{"compound": "MoZr/amorphous HfSiO4 stack, interfacial oxygen 7 nm⁻²", "method": "ML-r²SCAN", "remark": "a learned potential made the glass", "rigid work of separation [J m-2]": 2.1}
{"compound": "amorphous Al84Ni16 oxide", "method": "ML-r²SCAN", "remark": "a learned potential made the glass", "static dielectric constant": 9}
{"compound": "amorphous Sn6Se72S22", "method": "ML-r2SCAN with HSE06's shift", "remark": "a learned potential made the glass; this method failed a lab check", "estimated Tauc bandgap E_g [eV]": 1.5}
{"compound": "Ca15OsO16", "space_group": "Im-3m", "system": "neutral O vacancy, O-rich", "method": "ML-r²SCAN", "formation enthalpy [eV]": 6.4}
{"compound": "ScMgPd2", "space_group": "Fm-3m", "system": "(110) surface", "method": "ML-r²SCAN", "E_ads(H) from r2SCAN [eV]": -0.6}
{"compound": "YAl(BO3)2", "space_group": "R-3", "method": "ML-r²SCAN", "effective mass of electrons [m0]": 1.9}
{"compound": "amorphous B20.3Ge7.3Sn5.8Zn5O61.6", "method": "ML-r2SCAN with HSE06's shift", "remark": "a learned potential made the glass; this method failed a lab check", "estimated Tauc bandgap E_g [eV]": 4.5}
{"compound": "Pd2HfSn", "space_group": "Fm-3m", "system": "(1 1 1) face", "method": "ML-r²SCAN", "surface energy per unit area [J m-2]": 1.4}